Source of all values: a machine-learned model estimating the named method's output, not calculations or measurements. Some random noise has been added.

Method: ML-estimated r2SCAN meta-GGA; property: best-site segregation energy (interface minus semiconductor interior); structure: a substitutional Ga atom at the interface of a-Y₀.₈Al₀.₂O₁.₅ on Si(001) (remark: an idealized interface; a learned potential made the glass); value: 0.0 eV.
Using ML-estimated r2SCAN meta-GGA, we find that the relaxed separation work for NiGe(210) covered first with C at an areal density of 11.0 nm^-2 and then with Ni(111) (remark: not checked against measurements) is 1.4 J/m².
In this work, the work of adhesion (energy per area to part the interface into relaxed surfaces, leaving the impurity where the energy is lower) for a film of Pd(111) on Si₂N₂O(110) with C at a dose of 4.0e14 cm^-2 at the interface (remark: not checked against measurements) at the ML-estimated r2SCAN meta-GGA level is 1.56 J/m².
The predicted interstitial detachment energy (cost of moving the added interstitial far from the cluster, all species neutral) for a complex of one vacancy and three Be on adjoining lattice sites in diamond cubic Si after capturing a single Pt interstitial, using ML-estimated HSE06 hybrid DFT, is 3.5 eV.
The value we adopt for the ML-estimated r²SCAN+rVV10 work of separation (relaxed, with the impurity staying on whichever surface gives the lower energy) of an interface holding Cr at a coverage of 0.21 ML between Cr(110) and Si₂N₂O(010) (remark: this method failed its lab check) is 3.04 J/m².
In the case of the complex formed by a vacancy and the hafnium interstitial in α-germanium, the complex binding energy (positive means attraction) for neutral pair from neutral constituents from ML-estimated HSE06 hybrid DFT is about 2.6 eV.
Next is Al-terminated Ti₂AlC(0001) coated with Ti(0001), with B at a dose of 3.5e14 cm^-2 at the boundary (remark: this method has passed no lab check, and failed one on pairs that react), where ML-estimated r²SCAN+rVV10 puts the relaxed separation energy per unit area at 3.4 J/m².
For the work of adhesion (energy per area to part the interface into relaxed surfaces, leaving the impurity where the energy is lower) of Sn(100) on B-terminated ScB₂(0001) with F at a dose of 1.4e15 cm^-2 trapped beneath the film (remark: this method has passed no lab check, and failed one on pairs that react), ML-estimated r²SCAN+rVV10 yields 1.0 J/m².
The value we adopt for the ML-estimated r2SCAN meta-GGA dopant segregation energy (best interface site relative to the semiconductor interior, negative if the interface is preferred) of an extra Zn atom between lattice sites in the interfacial region of In (body-centred tetragonal)/Si(110) (remark: an idealized interface) is -2.2 eV.
System: the Mg-on-Si substitution at the interface that SiGe(001) forms with Y₃Si₅ (remark: an idealized interface); functional: ML-estimated r2SCAN meta-GGA; dopant segregation energy (best interface site relative to the semiconductor interior, negative if the interface is preferred): -2.42 eV.
The ML-estimated r2SCAN meta-GGA result for the best-site segregation energy (interface minus semiconductor interior) of Li at an interstitial site at an interface site in the PtGe₂ (CaCl2 type)/Si(001) stack (remark: an idealized interface) is -0.51 eV.
For a vanadium substitutional on nitrogen neighboring an antimony substitutional on oxygen in Si2N2O (Cmc2_1), ML-estimated HSE06 hybrid DFT gives the Eb (positive means attraction) for neutral pair from neutral constituents as about 1.2 eV.
We report the ML-estimated HSE06 hybrid DFT pair binding energy for neutral defects (isolated defects minus complex) for a nearest-neighbor B_Al–N_O pair in θ-Al2O3 (C2/m, #12) as 0.7 eV.
When Cu(111) deposited over 6.7 B atoms per square nanometre on NaTaO₃(010) (remark: not checked against measurements) is treated with ML-estimated r2SCAN meta-GGA, the relaxed work of separation is 0.6 J/m².
The segregation energy (dopant energy at the best interface site minus that inside the semiconductor) that ML-estimated r2SCAN meta-GGA assigns to Ta at an interstitial site at the Si(001) face beneath a layer of PtSn₂ (remark: an idealized interface) is about -1.7 eV.
